Output of a DFT surrogate for possibly hypothetical materials.

Task: estimate the ML-DFT-r2SCAN result for KNaSc2O(AsO4)2 in #62.
Answer: specific heat cv at 298 K 0.63 J/g·K

Q: What does ML-DFT-r2SCAN give for Y3La5 intermetallic in #123?
A: The transverse acoustic velocity is 1.9 km s⁻¹.

Q: What does ML-DFT-r2SCAN give for Mg2CuNi2Pd2 in P4?
A: The imaginary permittivity ε″ at 633 nm is 18.

Task: estimate the ML-DFT-r2SCAN result for Mg5MoNi2 intermetallic in #139.
Answer: bandwidth of hyperbolic dispersion 0.00 eV